Neural-network predictions for materials that may not exist (not simulated directly).

- Rb$_{11}$SmPa$_{2}$Se$_{10}$S$_{2}$ in P-1: ML-hybrid DFT (HSE06) optical dielectric constant 3.81
- DyMg$_{26}$AlWO$_{31}$ in P1: ML-DFT (r2SCAN) r2SCAN-calculated ε$_{inf}$ 3.33
- magnesium niobium oxide (Mg$_{3}$NbO$_{5}$) in P1: ML-hybrid DFT (HSE06) optical dielectric constant 3.92
- BaSrZnAs2 in Cmc21: ML-hybrid DFT (HSE06) optical dielectric constant 8.9
- beryllium silver ruthenium fluoride (BeAg₂RuF₈) in P2/m, no. 10: ML-r²SCAN and HSE06 optical dielectric constant 2.70
- Ca2Sc4BAs3O14 in Cmmm: ML-hybrid DFT (HSE06) optical dielectric constant 3.58
- CaGe(BO$_{3}$)$_{2}$ in C2: ML-DFT (r2SCAN) optical dielectric constant 2.99
- Fe$_{2}$(PO$_{4}$)Cl in P2$_{1}$/c: ML-hybrid DFT (HSE06) optical dielectric constant 3.10